Surrogate-model predictions

Compound; Space group; Case; Method; Remark; Result
tetragonal SrTiO3; -; Cd dopant on a Sr site complexed with a Be dopant on a Sr site (CdSr–BeSr); ML-estimated HSE06 hybrid DFT; shallow levels aren't counted; (1+/0) level relative to the valence band maximum 0.47 eV
monoclinic HfO2; #14; P dopant on an O site complexed with a Lu dopant on a Hf site (PO–LuHf); estimated HSE06 hybrid DFT; shallow levels aren't counted; (1+/0) level relative to the valence band maximum 2.66 eV
α-quartz SiO2; -; Ga dopant on an O site complexed with an Al dopant on a Si site (GaO–AlSi); surrogate HSE06 hybrid DFT; shallow levels aren't counted; (2+/1+) level relative to the valence band maximum 2.25 eV
hexagonal GaN; -; Ga-site vacancy complexed with a Lu dopant on a Ga site (VGa–LuGa); ML-estimated HSE06 hybrid DFT; shallow levels aren't counted; (0/1-) level relative to the valence band maximum 1.41 eV
hexagonal La2O3; P-3m1; Ba on La's site next to C on O's site; ML-predicted HSE06 hybrid DFT; shallow levels aren't counted; (5+/3+) level relative to the valence band maximum 2.66 eV
monoclinic Ga2O3; -; Ge dopant on a Ga site complexed with a C dopant on an O site (GeGa–CO); ML-HSE06 hybrid DFT; shallow levels aren't counted; (0/1-) level relative to the valence band maximum 3.26 eV
zinc-blende InP; -; P-site vacancy complexed with a F dopant on a P site (VP–FP); ML-HSE06 hybrid DFT; shallow levels aren't counted; (1+/0) level relative to the valence band maximum 1.11 eV
C; #227; Cu interstitial defect complexed with substitutional Lu (Cu_i–Lu_C); estimated HSE06 hybrid DFT; shallow levels aren't counted; (2+/1+) level relative to the valence band maximum 0.62 eV